# Values estimated by a neural network for materials that may not exist

ML-r2SCAN meta-GGA run on SiGe (110)/VH2 interface finished: interfacial energy = 1.15 J/m2
ML-r2SCAN meta-GGA run on TiCr2 on GaSb(110) finished: interfacial energy = 0.56 J/m2
ML-r2SCAN meta-GGA run on ZnO (10-10)/NbPt2 interface finished: interfacial energy = 1.28 J/m2
ML-r2SCAN meta-GGA run on AlGaAs2 (001)/Os interface finished: interfacial energy = 2.01 J/m2
ML-r2SCAN meta-GGA run on BP (001)/TiSb2 interface finished: interfacial energy = 1.28 J/m2
ML-r2SCAN meta-GGA run on Zr5Si3 on BeTe(110) finished: interfacial energy = 0.63 J/m2
ML-r2SCAN meta-GGA run on Ga2AsP (110)/ScPt3 interface finished: interfacial energy = 0.46 J/m2
ML-r2SCAN meta-GGA run on α-Ga2O3 (0001)/Nb3Te interface finished: interfacial energy = -1.13 J/m2
ML-r2SCAN meta-GGA run on ZnO (000-1)/SrGe interface finished: interfacial energy = -1.95 J/m2
ML-r2SCAN meta-GGA run on AlGaN2 (10-10)/Sc5Sn3 interface finished: interfacial energy = -0.48 J/m2
ML-r2SCAN meta-GGA run on InGaAs2 (110)/TiCu interface finished: interfacial energy = -0.15 J/m2
ML-r2SCAN meta-GGA run on CuS2 on SiGe(001) finished: interfacial energy = -0.22 J/m2